| Crystal | Space group | Case | Method | Remark | Result |
|---|---|---|---|---|---|
| NbN | I4$_{1}$md, No. 109 | N interstitial migration, path: the easiest | ML-r2SCAN on a learned potential's paths | - | E$_{m}$ 1.46 eV |
| RbMn4S6 | P4/mmm | neutral S vacancy, S-rich | ML-r²SCAN | - | formation energy 1.36 eV |
| ZnSnON | Pmc2$_{1}$, No. 26 | at 300 K | ML-r²SCAN | - | phonon thermal conductivity of the isotopically pure crystal 9.9 W/(m·K) |
| Cu$_{2}$CdGeO$_{2}$S$_{2}$ | Fmm2, No. 42 | Li at the Cd position ($\mathrm{Li_{Cd}}$) | ML-HSE | further charges may be stable | (+/0) CTL above the VBM 0.04 eV |
| monolayer MoS2 on VN(100) | - | - | ML-r2SCAN+rVV10 | - | rigid work of separation 0.68 J/m^2 |
| Cd3AlP3 | Cmce | - | ML-r²SCAN | - | bulk modulus 65 GPa |
| Ba$_{3}$B$_{2}$Te$_{4}$ | P$\bar{3}$m1, No. 164 | (0001) face | ML-r2SCAN+rVV10 | - | γ$_{surf}$ 0.24 J/m^2 |
| SrP4Te2 | Pnma | - | ML-r2SCAN+rVV10 | - | effective mass of holes 0.77 m0 |
| TiAlN$_{2}$(001) (P4/mmm) [rock salt (100)]/magnesium indium sulfide (100) (Fd$\bar{3}$m) interface | - | - | ML-r2SCAN+rVV10 with HSE06 band edges | this method failed a lab check | n-SBH 0.36 eV |
| amorphous Al68Si32 oxynitride with 35% N | - | - | ML-r²SCAN | a learned potential made the glass | energy of formation -2.33 eV per atom |
| TiVMn$_{3}$Sn | P3m1, No. 156 | (10$\bar{1}$3) face | ML-r²SCAN | - | γ$_{surf}$ 1.62 J/m^2 |
| a-SiO$_{2}$/a-HfO$_{2}$ interface with In–Mg oxide interlayer (cation ratio 50:50) | - | - | ML-r²SCAN | a learned potential made the glass; this method failed a lab check; the HfO2 is largely crystalline | ΔV$_{th}$ -0.270 V |
| MnZnCuTe$_{3}$Se$_{5}$ | P6$_{3}$/mmc, No. 194 | - | ML-r2SCAN+rVV10 | - | formation enthalpy -0.28 eV per atom |
| Ba2InPaO6 | Fm-3m | (110) surface, from the bulk band edges | ML-r²SCAN | - | ionization energy 5.94 eV |
| SrPb$_{2}$InTe$_{4}$ | P4/mmm, No. 123 | - | ML-r2SCAN+rVV10 | - | shear modulus μ 20.9 GPa |
| ScInP$_{2}$ | I$\bar{4}$2d, No. 122 | neutral P vacancy ($\mathrm{V_{P}}$), P-rich | ML-r²SCAN | - | formation energy 2.66 eV |